Estimates for ideal, clean interfaces

Formula; Method; Remark; Interfacial work of separation [J/m²]
cubic MgCu₂ (111)/cubic PbS (111); ML-r2SCAN+rVV10; this method failed a lab check: work of separation; 1.61
Au (111) in contact with TaN-terminated ε-Fe2N-type Ta₂N (10−11); ML-r2SCAN+rVV10; this method has passed no lab check, and failed one on pairs that react; 2.54
hexagonal Li₃P (10-10)/rhombohedral SnSb₂Te₄ (0001); ML-r2SCAN+rVV10; -; 0.39
R-3m B(01-12) on Fm-3m TbN(100); ML-r2SCAN+rVV10; -; 3.39